1. amorphous Si0.46Ti0.46Hf0.08O2: ML-r2SCAN+rVV10 (remark: a learned potential made the glass) formation energy -3.15 eV per atom
2. BaCu6Ge2S8 (Pbcm), antimony on the germanium site: ML-r2SCAN with HSE06 band edges (remark: further charges may be stable) transition level ε(0/-) measured from the VBM 1.14 eV
3. In5Sn6 (C2/m), (31-1) facet: ML-r2SCAN+rVV10 surface energy per unit area 0.54 J/m²
4. amorphous Nb2O5-HfO2-SiO2 (28.1 mol% HfO2 and 15.6 mol% SiO2, balance Nb2O5): ML-r2SCAN+rVV10 (remark: a learned potential made the glass) formation energy -3.00 eV per atom